| Crystal | Space group | Case | Method | Remark | Result |
|---|---|---|---|---|---|
| LaOF | P4/nmm | (101) surface | ML-r²SCAN | - | ionization energy 5.76 eV |
| KO$_{2}$ | Pnnm | neutral potassium vacancy (V$_\text{K}$), K-rich | ML-r²SCAN | - | defect formation energy 3.36 eV |
| GaSb$_{0.25}$As$_{0.75}$/InP$_{0.8125}$As$_{0.1875}$ heterostructure, strained to GaAs$_{0.875}$Sb$_{0.125}$ (001) | - | - | ML-HSE06 + spin-orbit coupling | this method failed a lab check | hole barrier from the first layer into the second 0.49 eV |
| Hg0.5Mg0.5Te/InSb on InSb(001) | - | - | ML-HSE06 + spin-orbit coupling | this method failed a lab check | electron barrier from the first layer into the second -0.37 eV |
| Cs$_{3}$NbO$_{8}$ | I$\bar{4}$2m | - | ML-r²SCAN | - | electronic permittivity by r2SCAN 2.78 |
| OsSbO$_{4}$ | P2$_{1}$/m | - | ML-G0W0 with spin-orbit coupling | - | estimated band gap 1.39 eV |
| MgZn2O3 | P-3m1 | (0001) surface | an ML model of the study of adsorption in HSE06+D4 (starting from r²SCAN's structures) | - | adsorption energy of H by HSE06+D4 0.80 eV |
| In$_{7}$Ti$_{2}$NiS$_{18}$ | Cm | (021) surface | ML-r²SCAN | - | adsorption energy of H by r2SCAN -0.99 eV |
| amorphous Si71Ni19Hf10 oxide | - | - | ML-r²SCAN | a learned potential made the glass | static dielectric constant 5.44 |
| Ac4Zr3O12 | P-1 | (010) surface, from the bulk band edges | ML-r²SCAN | - | ionization energy 5.67 eV |
| ScAl3Ho4 | Pm-3m | - | ML-r²SCAN | - | bulk modulus 64 GPa |
| Sc6RhAl3 | P21/m | Sc and Rh on each other's sites, charge: 0 | ML-r²SCAN | - | energy to exchange two nearby atoms 1.52 eV |
| In2B | C2/m | (001) surface | ML-r²SCAN | - | surface energy 0.33 J/m2 |
| W$_{3}$Os$_{3}$InSc$_{3}$Ba | R$\bar{3}$m | - | ML-r²SCAN+rVV10 | - | estimated band gap 0.00 eV |
| Pd$_{8}$Cu$_{9}$In$_{3}$Ti$_{12}$ | Pbam | - | ML-r²SCAN | - | bulk modulus 146 GPa |
| a-Ge-Ga-In-O (cation ratio Ge:Ga:In = 68:25:7) | - | - | ML-r²SCAN+rVV10 | a learned potential made the glass | density 4.33 g/cm³ |